Approximate values from a learned model for possibly hypothetical materials (not simulated directly):

Crystal	Space group	System	Method	Remark	Acceptor ionization energy (-1/0) [eV]
Cd2MgO3	#44	Cu_Mg	ML-DD-RSH-CAM	further charges may be stable	3.4
NH4CuPO4·H2O	#14	P_H	ML-r2SCAN+rVV10 with HSE06 band edges	further charges may be stable	3.4
BaMnSnSe4	Fdd2	Sb on Sn's site	ML-r2SCAN with HSE06 band edges	further charges may be stable	1.5
zirconium(IV) silicate	#88	Nb_Zr	ML-HSE06 hybrid DFT	further charges may be stable	5.5
ZnCdS4	#81	Cl_S	ML-r2SCAN+rVV10 with HSE06 band edges	further charges may be stable	1.1
SrAs2O6	#15	Cl_O	ML-r2SCAN with HSE06 band edges	further charges may be stable	3.3
Zn2Ge2AsP3	#5	V_As	ML-HSE06 hybrid DFT	further charges may be stable	0.7
FeRaN3	#63	N_i	ML-r2SCAN with HSE06 band edges	further charges may be stable	1.1
yttrium ultraphosphate	#15	N_O	ML-r2SCAN with HSE06 band edges	further charges may be stable	2.2
CaSrSi	#62	Ni_Ca	ML-r2SCAN with HSE06 band edges	further charges may be stable	0.4
Mg2Ge3O8	#12	Ru_Ge	ML-HSE06 hybrid DFT	further charges may be stable	4.0
B6O15Sm4	P4_332, #212	boron on the samarium site	ML-DD-RSH-CAM	further charges may be stable; 4f levels left out	6.5
Wadsley–Roth VNb9O25	-	antisite vanadium on the niobium sublattice	ML-r2SCAN with HSE06 band edges	further charges may be stable	2.6
VZnBiO5	#14	H_i	ML-r2SCAN with HSE06 band edges	further charges may be stable	3.9
TaMg2N3	#12	C_N	ML-HSE06 hybrid DFT	further charges may be stable	0.3
BeHg4Se5	#82	Li_Hg	ML-r2SCAN+rVV10 with HSE06 band edges	further charges may be stable	0.0
baghdadite (ZrCa3Si2O9)	-	Co_Zr	ML-HSE06 hybrid DFT	further charges may be stable	1.4
CdBTe2	#8	Te_B	ML-HSE06 hybrid DFT	further charges may be stable	0.7
strontium hexafluoroarsenate	#1	Si_As	ML-DD-RSH-CAM	further charges may be stable	5.7
Si5O25Ta6	#148	V_O	ML-HSE06 hybrid DFT	further charges may be stable	5.0
zinc tin nitride	#122	V_N	ML-r2SCAN+rVV10 with HSE06 band edges	further charges may be stable	1.5
AgGeAsO5	#15	Ge_As	ML-HSE06 hybrid DFT	further charges may be stable	0.6
MgAg2GeSe2S2	#5	Ag_Mg	ML-r2SCAN with HSE06 band edges	further charges may be stable	0.4
cooperite (platinous sulfide)	-	N_S	ML-r2SCAN with HSE06 band edges	further charges may be stable	0.4